Estimated by a model fitted to DFT

Interstitial Cr next to interstitial Cu in diamond cubic Si [Fd-3m] was studied in ML-DFT-HSE06, where its pair binding energy for Cr_i^{+} + Cu_i^{0} ⇌ (Cr_i–Cu_i)^{+} (positive if bound) equals 0.58 eV.
The Se_O–V_Ga pair in beta-gallium sesquioxide [C2/m, no. 12] was studied in ML-estimated DFT-HSE06, where its pair binding energy for neutral defects (positive if bound) equals 4.18 eV.
Sn on Al's site next to W on Al's site in α-Al2O3 [R-3c] was studied in ML-estimated DFT-HSE06, where its pair binding energy for Sn_Al^{+} + W_Al^{2+} ⇌ (Sn_Al–W_Al)^{3+} (positive if bound) equals -0.82 eV.
Within surrogate DFT-HSE06, the In_Zr–Mg_Zr pair in monoclinic zirconium(IV) oxide [P2_1/c, no. 14] is found to have a pair binding energy for neutral defects (positive if bound) of 0.89 eV.